Estimated by a model fitted to DFT

At the estimated HSE06 level, a complex of fluorine substituting for oxygen and an extra, interstitial lithium atom in monoclinic HfO2 (remark: shallow levels aren't counted) shows a ε(0/-2) − E_V of 5.61 eV.